Predictions of a model fitted to DFT for materials that may not exist.

ML-DFT (r2SCAN) predicts that a NbNi3 contact to BeTe(001) has an interface energy per unit area of 1.3 J m-2.
ML-DFT (r2SCAN) predicts that a Mg contact to N-terminated diamond(100) has an interface energy per unit area of 1.7 J m-2.